a-B0.37Al0.32Si0.31O0.662N0.662 was studied in ML-r2SCAN+rVV10 (remark: a learned potential made the glass), where its energy of formation from the elements equals -1.9 eV per atom.
Within ML-DFT-HSE06, a (001)-oriented monoclinic AlCd4PSe2Te2 surface in P2_1/m, #11 (from the bulk band edges) is found to have a valence band maximum below the vacuum level of 5.7 eV.
triclinic BBaGeLiSe4 in P1, #1 was studied in ML-HSE06, on the structure from r2SCAN+rVV10, where its ε∞ (HSE06) equals 5.9.
monoclinic BaO6PV in P2_1/c, #14 was studied in ML-DFT-r2SCAN, where its shear modulus G equals 34 GPa.
Interstitial Cd diffusion in cubic ordered Cd0.125Zn0.875Se in F-43m, #216 (ion charge: 2, path: the easiest) was studied in ML-r2SCAN on a learned potential's paths, where its migration energy ΔEm equals 0.6 eV.
trigonal Ba2MgO9SrTa2 in P3m1, #156 was studied in ML-DFT-HSE06, where its estimated band-gap energy equals 5.0 eV.
amorphous B43Ga34In15Sb8 oxide was studied in ML-r2SCAN+rVV10 (remark: a learned potential made the glass), where its density ρ equals 4.4 g cm⁻³.
cubic Ag3CsSe2 in Fd-3m, #227 was studied in ML-DFT-HSE06, where its electronic part of the relative permittivity (εel) equals 5.5.